Rough figures, taken from calculations and perturbed at random

approximate hybrid DFT (HSE06) predicts that Be on Ga's site next to N on O's site in β-Ga2O3 (space group C2/m) has a binding energy E_b (positive if bound) for (Be_Ga-N_O)^{-1} formed from Be_Ga^{-1} + N_O^{0} of -0.05 eV.
approximate hybrid DFT (HSE06) gives substitutional Si on the Hf site next to substitutional Lu on the Hf site in baddeleyite-type HfO2 a binding energy E_b (positive if bound) for (Lu_Hf-Si_Hf)^{0} formed from Lu_Hf^{-1} + Si_Hf^{+1} of 0.62 eV.